ML-DFT-r2SCAN predicts that Fe1 Ga9 Ge12 Rh2 [Pm, monoclinic] has a shear modulus of 45.7 GPa.
ML-r²SCAN+rVV10 gives Na1 Nd1 S3 Sn1 [P3m1, trigonal] a shear modulus of 25.9 GPa.
ML-r²SCAN+rVV10 gives As1 Cu2 F1 [Fm-3m, cubic] a shear modulus of 16.0 GPa.
ML-DFT-r2SCAN gives Sn2O(C4O4)·H2O [C2/m] a shear modulus of 13.1 GPa.
ML-DFT-r2SCAN predicts that Al2 Cu4 Sr1 [I4/mcm, tetragonal] has a shear modulus of 37.2 GPa.
ML-DFT-r2SCAN predicts that Ba4 In1 O8 Ta1 [Cmmm, orthorhombic] has a shear modulus of 54 GPa.
ML-DFT-r2SCAN predicts that C5 Hf7 N2 Pb2 U2 [P4/mmm, tetragonal] has a shear modulus of 84 GPa.
ML-DFT-r2SCAN predicts that Fe4Ir3Al [P-6m2] has a shear modulus of 87 GPa.
ML-r²SCAN+rVV10 predicts that Li1 N5 Pr2 Tc2 [Pmm2, orthorhombic] has a shear modulus of 94 GPa.
ML-DFT-r2SCAN predicts that Ge2 Ni4 Sr1 [P4_2/mnm, tetragonal] has a shear modulus of 53 GPa.
ML-DFT-r2SCAN predicts that Ge1 O6 Te3 [P2_1, monoclinic] has a shear modulus of 16.6 GPa.
ML-r²SCAN+rVV10 gives Cu6 Li1 Na1 S4 [R-3, rhombohedral] a shear modulus of 19.2 GPa.
ML-DFT-r2SCAN gives As4 Pd3 Sb1 Sr2 [P-4m2, tetragonal] a shear modulus of 21.7 GPa.
ML-DFT-r2SCAN gives Ba7AcMnNb15O48 [P1] a shear modulus of 52 GPa.
ML-DFT-r2SCAN gives Sc8Be3FeCo3Cu [P-3m1] a shear modulus of 45.3 GPa.
ML-r²SCAN+rVV10 predicts that Al1 Be1 Se2 [P6_3mc, hexagonal] has a shear modulus of 30.4 GPa.
ML-r²SCAN+rVV10 predicts that Bi10 Sr11 [I4/mmm, tetragonal] has a shear modulus of 19.5 GPa.
ML-DFT-r2SCAN predicts that Ga5 In1 Ti2 [P4/mmm, tetragonal] has a shear modulus of 58 GPa.
ML-DFT-r2SCAN gives Nb3 Ta2 [C2/m, monoclinic] a shear modulus of 45.9 GPa.
ML-DFT-r2SCAN gives Cr2 Mg1 [I4/mmm, tetragonal] a shear modulus of 71 GPa.
ML-r²SCAN+rVV10 predicts that As2 Ga1 In2 [I-4, tetragonal] has a shear modulus of 16.9 GPa.
ML-DFT-r2SCAN gives Fe2 Mn4 Th1 Zr5 [P2_1/m, monoclinic] a shear modulus of 43.1 GPa.
ML-DFT-r2SCAN gives Ir2 Mn1 Rh1 [P4/mmm, tetragonal] a shear modulus of 156 GPa.
ML-DFT-r2SCAN gives KHf2BO2 [P-3m1] a shear modulus of 83 GPa.